Estimates, from a fitted model

Columns: ML-estimated elastic constant C12 [GPa]; ML-estimated volume per atom [Å³]
Fe0.12Ni0.88 150 11.02
terbium lead oxide Tb<sub>4</sub>PbO<sub>7</sub> 90 15.01
RbYAu 17 36.4
MgIn2 39 23.8
intermetallic Al<sub>3</sub>Ca 30 20.6
GaN0.92Sn0.08 120 12.17
Nb<sub>0.981</sub>BC 150 9.40
potassium tantalum copper oxide KTaCuO<sub>4</sub> 80 13.43
lithium calcium chloride LiCaCl<sub>3</sub> 17 22.7
intermetallic YSn 34 27.0
intermetallic Cr<sub>5</sub>Cu<sub>3</sub> 100 12.50
RbCaPd2F7 45 15.38
rubidium cesium iodide Rb<sub>0.25</sub>Cs<sub>0.75</sub>I 6.9 47.4
FePr2 22 26.9
dysprosium phosphide DyP<sub>2</sub> 46 19.77
BaSb<sub>2</sub>HBr<sub>6</sub>Cl 12 30.7
intermetallic Ti<sub>3</sub>Ta 100 17.54
Sr7Mn3Al3Cl2F27 47 14.49
hafnium yttrium oxide Hf<sub>0.4</sub>Y<sub>0.6</sub>O<sub>1.9259</sub> 120 12.85
KRbF2 15 20.6
intermetallic Pd<sub>0.85</sub>Nb<sub>0.15</sub> 170 14.87
InPS<sub>3.85</sub>O<sub>0.15</sub> 9 24.1
YbNi2Ga2N 80 13.55
AgFe2Cl5 25 22.4